- GeO2 [#60], N_O center: ML-HSE06 hybrid DFT (remark: further charges may be stable) transition level above valence band (0/-1) 2.83 eV
- film of MoP(10-10) on RuSb2(010): ML-r²SCAN+rVV10 with HSE06 band edges (remark: this method failed a lab check) electron barrier -0.18 eV
- Ti4Ge4SnF3 [P1], neutral F vacancy, F-rich: ML-r2SCAN meta-GGA formation energy 4.71 eV
- ordered In0.5Al0.5Te [#186]: ML-r2SCAN meta-GGA mean linear thermal expansion at 300 K 10.1 ppm/K
- Pd5Mg7 [#12]: ML-r2SCAN meta-GGA plasma frequency 5.88 eV
- Se0.82S0.1Ge0.08 glass: ML-HSE06 hybrid DFT (remark: a learned potential made the glass) estimated gap without tail states 2.33 eV
- LiSc2Ir [C2/m], (201) surface: ML-r²SCAN+rVV10 surface energy 1.13 J/m2
- CoIr [#51], V_Co migration, path: the easiest: ML-r²SCAN on a learned potential's paths migration barrier 1.40 eV
- Sr2TiCd3Sn3O13 [#2], O_i center: ML-r²SCAN with HSE06 band edges (remark: further charges may be stable) transition level above valence band (+1/0) 1.09 eV
- Mg2AlVO6 [R3]: ML-r2SCAN meta-GGA electronic permittivity 4.80
- film of TaN(10-10) [P-62m] on FeSe2(001): ML-r²SCAN+rVV10 with HSE06 band edges (remark: this method failed a lab check) electron barrier 1.00 eV
- lanthanum silicon oxynitride glass (Si/(La+Si) = 0.29, N/(N+O) = 0.09): ML-HSE06 hybrid DFT (remark: a learned potential made the glass) estimated gap with tail states 4.51 eV